{"compound": "O8PbTi3", "space_group": "P2, monoclinic", "system": "oxygen vacancy migration, ion charge: -2, path: the easiest", "method": "ML-HSE06 on a learned potential's paths", "migration barrier [eV]": 1.1}
{"compound": "Ca2MgP2", "space_group": "Cmc2_1, orthorhombic", "system": "phosphorus hopping between interstitial positions, ion charge: 2, path: the easiest", "method": "ML-r2SCAN on a learned potential's paths", "migration barrier [eV]": 0.9}
{"compound": "Ga3IrSc4", "space_group": "P4/mmm, tetragonal", "system": "scandium vacancy migration, path: the easiest", "method": "ML-r2SCAN on a learned potential's paths", "migration barrier [eV]": 1.0}
{"compound": "orthorhombic perovskite SZO", "space_group": "Pnma, orthorhombic", "system": "strontium vacancy migration, ion charge: 2, path: the easiest", "method": "ML-r2SCAN on a learned potential's paths", "migration barrier [eV]": 3.4}